Q: What does ML-r²SCAN give for orthorhombic Sr2CuSn6 (space group Amm2)?
A: The least unscreened plasma energy over polarisations is 1.7 eV.

Task: estimate the ML-r²SCAN result for Sc2RhTiSn4 (space group Fmmm).
Answer: least unscreened plasma energy over polarisations 2.2 eV

Task: estimate the ML-r²SCAN result for rhombohedral Sc4MgRh2Zn (space group R-3m).
Answer: least unscreened plasma energy over polarisations 3.7 eV

Task: estimate the ML-r²SCAN result for Al3Fe7Cu2Ni2 (space group Imm2).
Answer: least unscreened plasma energy over polarisations 4.5 eV

Q: What does ML-r²SCAN give for hexagonal Y2InN (space group P6_3/mmc)?
A: The least unscreened plasma energy over polarisations is 2.0 eV.

Task: estimate the ML-r²SCAN result for hexagonal RhCo3Ga2 (space group P6/mmm).
Answer: least unscreened plasma energy over polarisations 3.8 eV

Task: estimate the ML-r2SCAN+rVV10 result for hexagonal BaGaCu2Si (space group P6_3/mmc).
Answer: least unscreened plasma energy over polarisations 2.9 eV

Q: What does ML-r²SCAN give for Y3V3ZnGa3Fe3 (space group Cmm2)?
A: The least unscreened plasma energy over polarisations is 1.4 eV.

Q: What does ML-r²SCAN give for Hf9ZnSi4Pt2Rh6 (space group P-62m)?
A: The least unscreened plasma energy over polarisations is 1.7 eV.

Task: estimate the ML-r²SCAN result for orthorhombic Ge3Cu2In (space group Cmmm).
Answer: least unscreened plasma energy over polarisations 5.8 eV

Task: estimate the ML-r²SCAN result for orthorhombic BaScZn (space group Pnma).
Answer: least unscreened plasma energy over polarisations 1.5 eV

Q: What does ML-r²SCAN give for orthorhombic ScRhCu (space group Pnma)?
A: The least unscreened plasma energy over polarisations is 3.4 eV.

Task: estimate the ML-r²SCAN result for tetragonal Fe4Al2Si3 (space group P4/nmm).
Answer: least unscreened plasma energy over polarisations 1.5 eV

Q: What does ML-r²SCAN give for tetragonal CaY4Al5 (space group P4/mmm)?
A: The least unscreened plasma energy over polarisations is 2.7 eV.

Q: What does ML-r²SCAN give for Ca2Hf11Nb5HgCN16 (space group Cmcm)?
A: The least unscreened plasma energy over polarisations is 1.4 eV.

Task: estimate the ML-r²SCAN result for Zn2CuSi (space group Amm2).
Answer: least unscreened plasma energy over polarisations 5.6 eV

Q: What does ML-r²SCAN give for orthorhombic Rh5GaAl6 (space group Immm)?
A: The least unscreened plasma energy over polarisations is 3.6 eV.

Task: estimate the ML-r²SCAN result for monoclinic Cu11Ni5Te8Se8 (space group Cm).
Answer: least unscreened plasma energy over polarisations 2.3 eV

Q: What does ML-r²SCAN give for Sc2RuSi (space group P4/mmm)?
A: The least unscreened plasma energy over polarisations is 4.0 eV.

Q: What does ML-r²SCAN give for orthorhombic Ba2Pt3Ga (space group Fmmm)?
A: The least unscreened plasma energy over polarisations is 2.0 eV.

Task: estimate the ML-r²SCAN result for tetragonal MgPt4ZnGa2 (space group P4/mmm).
Answer: least unscreened plasma energy over polarisations 5.7 eV

Task: estimate the ML-r²SCAN result for Sc11Si6Ni33Rh2 (space group Pm).
Answer: least unscreened plasma energy over polarisations 1.6 eV

Task: estimate the ML-r²SCAN result for tetragonal Pd2VGa (space group P4/mmm).
Answer: least unscreened plasma energy over polarisations 3.1 eV

Q: What does ML-r²SCAN give for tetragonal Sr3CaGa2 (space group I4mm)?
A: The least unscreened plasma energy over polarisations is 2.7 eV.